ZrNi contact to ZnSe(001) by ML-r²SCAN with HSE06 band edges (remark: this method failed a lab check) => barrier height ΦBn 0.9 eV
KTaO3/SrHfO3, coherently strained to (001)-oriented Ba0.5Sr0.5TiO3 by an ML model of a dielectric-dependent hybrid + spin-orbit coupling (remark: this method failed a lab check) => ΔEv (first layer relative to the second layer) 0.2 eV
Y4Sn2Sb [I-42d], (110) surface by ML-r2SCAN meta-GGA => surface energy γ 1.0 J/m2
Sr2MgSO6 [I4/m] by ML-HSE06 hybrid DFT => low-frequency dielectric constant 15
CaZnCu6P5 [P63/mmc] by ML-r2SCAN meta-GGA => formation energy per atom -0.3 eV/atom
ordered Mg0.5Zn0.5S [Pmc21], Sc substituting for Mg (ScMg) by ML-HSE06 hybrid DFT (remark: further charges may be stable) => (+/0) donor level above the valence band 3.3 eV
cubic AuZn(110)/perovskite YScO3(100) contact by ML-r²SCAN+rVV10 with HSE06 band edges (remark: this method failed a lab check) => barrier height ΦBn 2.9 eV
Ba2ZnSe3 [P3m1], (11-20) face, from the bulk band edges by ML-r2SCAN meta-GGA => VBM depth below vacuum 4.4 eV